crystal, functional, remark, reversible work of separation per unit interface area [J m⁻²]
bilayer SrHI, ML-r2SCAN+rVV10, this method failed a lab check, 0.251